Surrogate-model predictions

When a fcc Cu(110)/hexagonal Nb5N6(10-10) junction is calculated with ML-predicted r2SCAN+rVV10, the ideal work of separation (W_sep) is 3.05 J/m^2.